compound & symmetry & case & theory & result \\
\hline
SnZnTe2 & R3m & - & ML-r²SCAN+rVV10 shifted to the HSE06 gap & ideal solar cell efficiency for a 0.5 μm thick absorber with direct absorption only 16.6 % \\
ZrNiFeZn & F-43m & - & ML-r2SCAN & bandgap calculated with spin–orbit coupling (SOC) 0.00 eV \\
Ca4La2InAg4Pd2 & F-43m & - & ML-r2SCAN & 633 nm reflectance 59.6 % \\
Y2NbSiC & P4/mmm & - & ML-r2SCAN & real part of the dielectric constant at a wavelength of 633 nm 2.8 \\
CsDy2Rb3Te5 & Cmcm & - & ML-r²SCAN+rVV10 & energy separation between the two lowest conduction bands 0.06 eV \\
YAg5In6 & Immm & - & ML-r2SCAN & real part of the dielectric constant at a wavelength of 633 nm -20.0 \\
Rb2Na6SnS11 & Ibam & - & ML-r²SCAN+rVV10 & highest longitudinal-optic mode frequency at the Brillouin zone centre 447 1/cm \\
Sr3Se2S & I4/mmm & - & ML-r²SCAN+rVV10 & m* of holes parallel to the (001) plane 0.68 m_0 \\
Y3AlVSe7 & P63 & - & ML-r²SCAN+rVV10 & phonon free energy at 1000 K -410 meV per atom \\
CsB5S8 & C2/m & Vac_B[0], B-rich chemical potentials & ML-r2SCAN & unrelaxed formation energy E_f 4.64 eV \\
SbTeScSe3 & P21/m & - & ML-r²SCAN+rVV10 & volume-normalized absorption cross section of a small nanosphere in water (700–1350 nm) 2.76 μm²/μm³ \\
Ti2Mo2MnBiSi2 & I4/m & - & ML-r2SCAN & DOS at EF 0.512 per eV per atom \\